Task: estimate the ML-HSE06 + SOC result for a GaAs/MgxZn1−xO (x = 0.375) heterostructure, strained to In0.0625Ga0.9375N (0001) (remark: this method failed a lab check).
Answer: band offset CBM(Mg0.375Zn0.625O) − CBM(GaAs) 0.22 eV

Task: estimate the ML-r²SCAN result for the neutral O vacancy in Sr2Lu2O5 in Pbam, No. 55 (O-rich conditions).
Answer: defect formation energy 6.60 eV

Task: estimate the ML-r²SCAN+rVV10 with HSE06 band edges result for the SrSb2O6 (10-11)/monoclinic Ga2O3 (100) interface.
Answer: band offset VBM(SrSb2O6) − VBM(Ga2O3) -0.49 eV

Task: estimate the ML-PBEsol result for the (0001) surface of Hf3VTe6 in P-31m.
Answer: workfunction 3.79 eV

Q: What does ML-r²SCAN+rVV10 with HSE06 band edges give for the Ba3SiO5 (001)/AlN (11-20) interface?
A: The band offset VBM(Ba3SiO5) − VBM(AlN) is 0.81 eV.

Task: estimate the ML-r²SCAN result for Ca3Gd3Ag2P4Pd7 in C2/m, No. 12.
Answer: rigidity modulus 40.0 GPa

Q: What does an ML model of a dielectric-dependent hybrid + SOC give for PbHfO3/La0.5Bi0.5InO3 on PbZr0.5Ti0.5O3(001) (remark: this method failed a lab check)?
A: The band offset VBM(PbHfO3) − VBM(La0.5Bi0.5InO3) is 0.12 eV.

Task: estimate the ML-r²SCAN+D3 result for a-Ga22As8Sb9Te44S17 (remark: a learned potential made the glass).
Answer: formation energy -0.23 eV per atom